Estimated by a model fitted to DFT

estimated HSE run on zinc-blende GeSi, (O_Ge–C_i) defect complex, alloy in an ordered configuration finished: binding energy (positive if they attract) (O_Ge(+1) + C_i(0) → O_Ge–C_i(+1)) = 2.36 eV
ML-HSE run on theta-aluminium oxide, (Se_O–Se_O) defect complex finished: binding energy (positive if they attract) (between neutral defects) = 0.24 eV
surrogate HSE run on 4H-carborundum, (Be_Si–Mn_i) defect complex finished: binding energy (positive if they attract) (Be_Si(-1) + Mn_i(+1) → Be_Si–Mn_i(0)) = 3.23 eV
ML-estimated HSE run on quartz-type germanium oxide, (Fe_Ge–Y_Ge) defect complex finished: binding energy (positive if they attract) (Fe_Ge(0) + Y_Ge(+1) → Fe_Ge–Y_Ge(+1)) = 1.19 eV